ML estimates for materials that may not exist.

| formula | symmetry | functional | result |
|---|---|---|---|
| KAgZrSeS2 | P21/m | ML-r²SCAN | estimated smallest direct gap 0.78 eV |
| KO8Rb3Te2 | Cmc21, #36 | ML-r2SCANh, of the electrons alone, at long wavelengths | refractive index 1.580 |